Machine-learning estimates, not calculations

Formula & Space group & Case & Method & Remark & Result \\
\hline
baddeleyite-type hafnia & - & Fe on the Hf site paired with Ca on the Hf site (Fe_Hf–Ca_Hf) & ML-estimated DFT-HSE06 & - & E_bind for Fermi level at the host's own trapped hole's level (> 0 is attractive) 0.49 eV \\
c-boron nitride & - & Mn interstitial defect paired with Cl on the N site (Mn_i–Cl_N) & ML-DFT-HSE06 & - & E_bind for neutral pair from neutral constituents (> 0 is attractive) 1.75 eV \\
zinc-blende Si0.5Ge0.5 & - & P on the Si site paired with B on the Ge site (P_Si–B_Ge), an ordered alloy & surrogate DFT-HSE06 & - & E_bind for neutral pair from neutral constituents (> 0 is attractive) 1.33 eV \\
carbon & Fd-3m, #227 & diffusion of C-site Te via C vacancies, diamond-cubic, -2 charge state & estimated DFT-r2SCAN & - & migration barrier 10.23 eV \\
rhombohedral LAO & - & Ti on the La site paired with Se on the O site (Ti_La–Se_O) & estimated DFT-HSE06 & - & E_bind for Fermi energy at the conduction band edge (> 0 is attractive) 0.77 eV \\
quartz (silicon dioxide) & P3_221, #154 & Ge on the Si site paired with Ga on the O site (Ge_Si–Ga_O) & surrogate DFT-HSE06 & shallow levels aren't counted & E(4+/3+) - E_VBM 0.22 eV \\
zinc-blende GaAs & F-43m & Ag on Ga's site next to interstitial C & estimated DFT-HSE06 & - & E_bind for (Ag_Ga–C_i)^2- from Ag_Ga^2- + C_i^0 (> 0 is attractive) 0.45 eV \\
4H-silicon carbide & - & F interstitial defect paired with Ag on the C site (F_i–Ag_C) & surrogate DFT-HSE06 & - & E_bind for (Ag_C–F_i)^2- from Ag_C^- + F_i^- (> 0 is attractive) 0.84 eV \\
cubic gallium antimonide & - & N on the Sb site paired with B on the Ga site (N_Sb–B_Ga) & estimated DFT-HSE06 & shallow levels aren't counted & E(0/2−) - E_VBM 0.53 eV \\
cubic calcium fluoride & - & Ca vacancy paired with Ni on the Ca site (V_Ca–Ni_Ca) & ML-estimated DFT-HSE06 & - & E_bind for (Ni_Ca–V_Ca)^4- from Ni_Ca^2- + V_Ca^2- (> 0 is attractive) -0.98 eV \\
wurtzite gallium(III) nitride & - & Na on the Ga site paired with K on the Ga site (Na_Ga–K_Ga) & surrogate DFT-HSE06 & shallow levels aren't counted & E(+/0) - E_VBM 0.35 eV \\
diamond cubic silicon & Fd-3m, #227 & Mn interstitial defect paired with In at a substitutional site (Mn_i–In_Si) & ML-estimated DFT-HSE06 & - & E_bind for (In_Si–Mn_i)^0 from In_Si^- + Mn_i^+ (> 0 is attractive) 0.71 eV \\
aluminum nitride & P6_3mc, #186 & Pd interstitial migration, wurtzite, +2 charge state & ML-estimated DFT-HSE06 & - & migration barrier 1.66 eV \\
titanium monocarbide & Fm-3m, #225 & diffusion of Ti-site Zr via Ti vacancies, rock-salt & ML-estimated DFT-r2SCAN & - & migration barrier 5.14 eV \\
ZnSe & F-43m & Bi migration by the interstitial mechanism, zinc-blende, charge +3 & ML-predicted DFT-r2SCAN & - & migration barrier 1.25 eV \\
beta-gallium(III) oxide & C2/m, #12 & Be interstitial defect paired with W on the Ga site (Be_i–W_Ga) & ML-DFT-HSE06 & - & E_bind for (W_Ga–Be_i)^4+ from W_Ga^2+ + Be_i^2+ (> 0 is attractive) -1.31 eV \\
BeO & P63mc & W migration by the interstitial mechanism, wurtzite, charge +2 & surrogate DFT-HSE06 & - & migration barrier 2.28 eV \\
corundum (aluminum oxide) & - & Re on the Al site paired with Mo on the Al site (Re_Al–Mo_Al) & ML-DFT-HSE06 & shallow levels aren't counted & E(−/2−) - E_VBM 6.77 eV \\
A-lanthana & - & Te on the O site paired with Ge on the La site (Te_O–Ge_La) & surrogate DFT-HSE06 & - & E_bind for (Ge_La–Te_O)^7+ from Ge_La^+ + Te_O^6+ (> 0 is attractive) 0.87 eV \\
scandia & Ia-3, #206 & diffusion of Sc-site Be via Sc vacancies, bixbyite, -4 charge state & surrogate DFT-HSE06 & - & migration barrier 1.93 eV \\
beta-silicon nitride & P6_3/m, #176 & Mn interstitial defect paired with Ti on the Si site (Mn_i–Ti_Si) & ML-predicted DFT-HSE06 & shallow levels aren't counted & E_CBM - E(2+/+) 4.37 eV \\
rock-salt magnesia & - & Mn interstitial defect paired with a Mn interstitial defect (Mn_i–Mn_i) & ML-DFT-HSE06 & - & E_bind for (Mn_i–Mn_i)^2+ from Mn_i^+ + Mn_i^+ (> 0 is attractive) 0.64 eV \\
hafnium orthosilicate & I4_1/amd, #141 & Ti on the Hf site paired with Fe on the Si site (Ti_Hf–Fe_Si) & surrogate DFT-HSE06 & shallow levels aren't counted & E(2−/3−) - E_VBM 5.07 eV \\
gold & Fm-3m, #225 & diffusion of Au-site Ga via Au vacancies, fcc & ML-estimated DFT-r2SCAN & - & migration barrier 0.47 eV \\